Using CeSb2MoO8? Its ML-estimated band gap is 2.49 electronvolts.
Using Tb13B14? Its ML-estimated mean atomic volume is 17.5 Å³.
Using Hg4La? Its ML-estimated T_m is 1193 K.
Using CdIBr? Its ML-estimated band gap is 3.65 electronvolts.